Approximate values from a learned model (not first-principles results).

crystal  method  remark  effective work function of the metal on the dielectric [eV]
crystalline ZrC/Al2O3 stack, with 2 O/nm² at the interface  ML-DFT-r2SCAN  a learned potential made the glass; this method failed a lab check  3.54
ZrY on amorphous ZrO2  ML-DFT-r2SCAN  a learned potential made the glass; this method failed a lab check  3.60
crystalline IrAl/Al2O3 stack, with 2 O/nm² at the interface  ML-DFT-r2SCAN  a learned potential made the glass; this method failed a lab check  4.78
Sr3Nb/SiO2 stack  ML-DFT-r2SCAN  a learned potential made the glass; this method failed a lab check  2.89
crystalline Zr3ScC4 on amorphous ZrO2  ML-DFT-r2SCAN  a learned potential made the glass; this method failed a lab check  3.63
crystalline WZrC2/Al2O3 stack  ML-DFT-r2SCAN  a learned potential made the glass; this method failed a lab check  3.86
Be3Ta/Al2O3 stack  ML-DFT-r2SCAN  a learned potential made the glass; this method failed a lab check  3.80
crystalline IrPt/Al2O3 stack, with 4.5 O/nm² at the interface  ML-DFT-r2SCAN  a learned potential made the glass; this method failed a lab check  6.26
VZn/ZrO2 stack  ML-DFT-r2SCAN  a learned potential made the glass; this method failed a lab check  3.92
largely disordered LaMo/HfO2 stack, with 4.5 O/nm² at the interface  ML-DFT-r2SCAN  a learned potential made the glass; this method failed a lab check  3.29
Pt3Sc on amorphous Al2O3 with 4.5 O/nm² between them  ML-DFT-r2SCAN  a learned potential made the glass; this method failed a lab check  5.40
GaMo/Al2O3 stack  ML-DFT-r2SCAN  a learned potential made the glass; this method failed a lab check  4.09
Fe3Al/ZrO2 stack, with 2 O/nm² at the interface  ML-DFT-r2SCAN  a learned potential made the glass; this method failed a lab check  4.12
Ta3Ag on amorphous Al2O3  ML-DFT-r2SCAN  a learned potential made the glass; this method failed a lab check  3.88
crystalline Mo3Ta/HfO2 stack  ML-DFT-r2SCAN  a learned potential made the glass; this method failed a lab check  3.91
IrY on amorphous SiO2  ML-DFT-r2SCAN  a learned potential made the glass; this method failed a lab check  3.28
Pt3Pb/ZrO2 stack, with 2 O/nm² at the interface  ML-DFT-r2SCAN  a learned potential made the glass; this method failed a lab check  5.13
Ca3Nb/HfO2 stack  ML-DFT-r2SCAN  a learned potential made the glass; this method failed a lab check  3.24
Os3Ni/HfO2 stack  ML-DFT-r2SCAN  a learned potential made the glass; this method failed a lab check  4.39
HfV on amorphous Al2O3 with 4.5 O/nm² between them  ML-DFT-r2SCAN  a learned potential made the glass; this method failed a lab check  3.53
Cr3Mo/ZrO2 stack  ML-DFT-r2SCAN  a learned potential made the glass; this method failed a lab check  4.06
W3Tl/HfO2 stack  ML-DFT-r2SCAN  a learned potential made the glass; this method failed a lab check  4.05
Mo3Lu/Al2O3 stack  ML-DFT-r2SCAN  a learned potential made the glass; this method failed a lab check  3.57
Ru3Cr/ZrO2 stack  ML-DFT-r2SCAN  a learned potential made the glass; this method failed a lab check  4.35
NbRu/HfO2 stack, with 7 O/nm² at the interface  ML-DFT-r2SCAN  a learned potential made the glass; this method failed a lab check  4.43
crystalline VC/Al2O3 stack  ML-DFT-r2SCAN  a learned potential made the glass; this method failed a lab check  4.43
Ir3Ni on amorphous SiO2  ML-DFT-r2SCAN  a learned potential made the glass; this method failed a lab check  4.79
IrRu on amorphous Al2O3  ML-DFT-r2SCAN  a learned potential made the glass; this method failed a lab check  4.66
Al3Tc/ZrO2 stack  ML-DFT-r2SCAN  a learned potential made the glass; this method failed a lab check  3.66
crystalline W3ZrC4/HfO2 stack  ML-DFT-r2SCAN  a learned potential made the glass; this method failed a lab check  4.05
ZrY on amorphous HfSiO4  ML-DFT-r2SCAN  a learned potential made the glass; this method failed a lab check  3.72
largely disordered HfOs/Al2O3 stack, with 4.5 O/nm² at the interface  ML-DFT-r2SCAN  a learned potential made the glass; this method failed a lab check  3.98